# Approximate values from a learned model for possibly hypothetical materials (not calculations)

We ran ML-r2SCAN on Mn3Zn2Ir3Pt2 [P-6m2] and found that its formation energy is -0.4 eV/atom.
When a (10-10) slab of zinc(II) sulfide [P63mc] (from the bulk band edges) is calculated with ML-r2SCAN, the ionization potential is 6.4 eV.